# Output of a DFT surrogate for known or invented materials

Formula  Symmetry  Case  Theory  Remark  (+/0) CTL above the VBM [eV]
MgZn₃S₄  I4̄2m  Li dopant on a Zn site (LiZn)  ML-r2SCAN with HSE06 band edges  further charges may be stable  0.26
La₂W₃O₁₂  Pbcn  W on the La site (WLa)  ML-r2SCAN with HSE06 band edges  further charges may be stable  3.85
Ba₂P₂Se₆  P2₁/c  N dopant on a Se site (NSe)  ML-HSE06 hybrid DFT  further charges may be stable  0.48
CaCuF₄  I4₁/a  Cu on the Ca site (CuCa)  ML-r2SCAN with HSE06 band edges  further charges may be stable  1.33
SrS  Fm3̄m  La dopant on a Sr site (LaSr)  ML-HSE06 hybrid DFT  further charges may be stable  3.44
MgSnO3  R3c  In on Sn's site  ML-HSE06 hybrid DFT  further charges may be stable  0.44
ZnInAlO₄  Cmcm  Sc dopant on a Zn site (ScZn)  ML-HSE06 hybrid DFT  further charges may be stable  3.32
MgZn4S5  R3m  S on Zn's site  ML-r2SCAN+rVV10 with HSE06 band edges  further charges may be stable  0.69
CuInO₂  R3̄m  vacant O site (VO)  ML-r2SCAN with HSE06 band edges  further charges may be stable  0.59
Cu₃NbS₄  P4̄3m  Ti dopant on a Nb site (TiNb)  ML-r2SCAN with HSE06 band edges  further charges may be stable  0.13
BiInO₃  Pna2₁  H dopant on an O site (HO)  ML-r2SCAN with HSE06 band edges  further charges may be stable  3.09
TiO₂  Pbcn  H dopant on an O site (HO)  ML-DD-RSH-CAM  further charges may be stable  4.05
YPdBi  F4̄3m  Zr dopant on a Bi site (ZrBi)  ML-DD-RSH-CAM  further charges may be stable  0.01
SrSiB₆O₁₂  Pnma  O interstitial (Oᵢ)  ML-HSE06 hybrid DFT  further charges may be stable  1.29
Ga₂GeAs₂  Imm2  La dopant on an As site (LaAs)  ML-r2SCAN+rVV10 with HSE06 band edges  further charges may be stable  0.18
Sc₂O₃  Ia3̄  Cr dopant on a Sc site (CrSc)  ML-HSE06 hybrid DFT  further charges may be stable  1.35